These notes report only estimates from a machine-learned model of what the named methods would give, not calculations or measurements. Some random noise has been added.

The ML-predicted HSE06 data give the binding energy (positive if they attract) (between neutral defects) for the As–Mn complex ($\mathrm{As_{Hf}}$–$\mathrm{Mn_{i}}$) in monoclinic HfO$_2$ as 1.6 eV.
Next is an added Ta atom on top of the layer with an adsorbed Cr atom as its nearest neighbour in 1L-WS$_2$ (remark: all defects neutral), where ML-predicted HSE06 puts the defect-pair binding energy at 2.9 eV.
Using ML-predicted HSE06, we find that the pair binding energy for neutral defects (positive = bound) for the $\mathrm{C_{O}}$-$\mathrm{S_{O}}$ complex in wurtzite BeO is 1.7 eV.
Within the ML-predicted HSE06 approximation, the binding energy (positive if they attract) (between neutral defects) for the (Br_N–Cᵢ) defect complex in gallium nitride takes the value 1.28 eV.
The ML-predicted HSE06 value of the pairing energy for neutral defects (energy released on pairing) for Cd on Sn's site next to S on O's site in alpha-SnO (P4/nmm) is 0.2 eV.
Evaluating the complex binding energy (neutral pair from neutral constituents, energy cost of separating the pair) for substitutional Se on the O site adjacent to substitutional F on the O site in alpha-quartz SiO$_{2}$ (P3$_{2}$21, trigonal) with ML-predicted HSE06 gives 0.4 eV.
ML-predicted HSE06 binding energy (positive if they attract) (between neutral defects) for an O atom occupying a N lattice site complexed with a Sr atom occupying a B lattice site in hexagonal boron nitride: 5.9 eV.
For an adsorbed Zr atom in the first coordination shell of an adsorbed Pd atom in 1L-MoS$_2$, we find the ML-predicted HSE06 pair binding strength (energy by which the neutral pair lies below its separate neutral constituents) to be 1.72 eV.
For a defect pair of arsenic replacing oxygen and fluorine at an interstitial site in alpha-quartz SiO2 (P3221), the ML-predicted HSE06 binding energy (positive if they attract) (between neutral defects) is 2.6 eV.
Q: What is the ML-predicted HSE06 binding energy (positive if they attract) (between neutral defects) for the Pt interstitial complexed with substitutional Br on the N site in beta-trisilicon tetranitride? A: 1.1 eV.
For the complex formed by arsenic incorporated on the zinc sublattice and a vanadium interstitial in InGaZnO4 (P2/m, #10, an ordered alloy), the pair binding energy (neutral defects, energy cost of separating the pair) expected from ML-predicted HSE06 is 2.0 eV.
Turning to an interstitial Cu atom neighboring an interstitial Ru atom (Cuᵢ–Ruᵢ) in zinc telluride, the ML-predicted HSE06 association energy (neutral defects, positive = bound) amounts to 0.7 eV.
ML-predicted HSE06 puts the binding energy (energy released on pairing) for neutral defects for Ti on Si's site next to interstitial F in 4H-SiC (P63mc) at 1.5 eV.
For reference, the ML-predicted HSE06 pairing energy (energy cost of separating the pair) for neutral pair from neutral constituents for the complex formed by phosphorus substituting for oxygen and a lithium interstitial defect in tetragonal strontium titanate (I4/mcm, No. 140) is 2.8 eV.
